A fitted model's guesses for possibly hypothetical materials

We ran ML-r²SCAN on the (041) surface of CaAl2SiS6 (Cmce) and found that its surface energy σ is 0.41 J/m². We ran ML-r²SCAN+rVV10 with HSE06 band edges on Pnma Sb2S3(100) on I4/m Ba2CaWO6(112) and found that its valence band discontinuity ΔE_v (positive if higher in Sb₂S₃) is 1.97 eV. We ran ML-r²SCAN on Fe10Ge3Rh5Au12F6 (P-3m1) and found that its ΔH_f is -0.51 eV/atom. When the neutral point defect Vac_Te in NaBiTeS (P4/nmm) (Te-rich) is calculated with ML-r²SCAN+rVV10, the defect formation enthalpy ΔH_f is 1.78 eV. When CrNi₃ (Pm3̄m) is calculated with ML-r²SCAN, quasi-harmonic to first order, the r2SCAN-calculated average linear thermal expansivity at room temperature is 11.3 ×10⁻⁶ K⁻¹. We ran ML-r²SCAN on RhGaO2 (R-3m) and found that its bulk resistivity at room temperature is 6.7 uOhm cm. When ScGa₂AlS₆ (C2) is calculated with ML-r²SCAN, the m_h is 1.19 m0. We ran ML-r²SCAN on BaLaCo₃Si₄Ge₉ (P3̄m1) and found that its Drude plasma frequency is 2.93 eV.